1. W2B/β-Ga2O3(001) metal-semiconductor junction: ML-r2SCAN with HSE06 band edges (remark: this method failed a lab check) n-SBH 0.35 eV
2. YC2/Si(110) metal-semiconductor junction, with In segregation: ML-r2SCAN with HSE06 band edges (remark: this method failed a lab check) n-SBH 0.54 eV
3. Nb3Au2 on AlGaN2(000-1): ML-r2SCAN with HSE06 band edges (remark: this method failed a lab check) n-SBH 1.96 eV
4. Au3Cu on Cd2SeTe(001): ML-r2SCAN with HSE06 band edges (remark: this method failed a lab check) n-SBH 0.13 eV
5. PdTe2/3C-SiC(110) metal-semiconductor junction: ML-r2SCAN with HSE06 band edges (remark: this method failed a lab check) n-SBH 0.41 eV
6. V2Ga5/InP(110) metal-semiconductor junction: ML-r2SCAN with HSE06 band edges (remark: this method failed a lab check) n-SBH 0.32 eV
7. Fe2CuGe2/BeTe(001) metal-semiconductor junction: ML-r2SCAN with HSE06 band edges (remark: this method failed a lab check) n-SBH 1.87 eV
8. TiCu/Ge(001) metal-semiconductor junction: ML-r2SCAN with HSE06 band edges (remark: this method failed a lab check) n-SBH 0.45 eV
9. V2C/AlGaN2(10-10) metal-semiconductor junction: ML-r2SCAN with HSE06 band edges (remark: this method failed a lab check) n-SBH 1.50 eV
10. HfIr3/AlGaAs2(110) metal-semiconductor junction: ML-r2SCAN with HSE06 band edges (remark: this method failed a lab check) n-SBH 0.78 eV
11. MgEr/Si(001) metal-semiconductor junction, with N segregation: ML-r2SCAN with HSE06 band edges (remark: this method failed a lab check; 4f levels left out) n-SBH 0.17 eV
12. AuGa2/Si(001) metal-semiconductor junction, with As segregation: ML-r2SCAN with HSE06 band edges (remark: this method failed a lab check) n-SBH 0.47 eV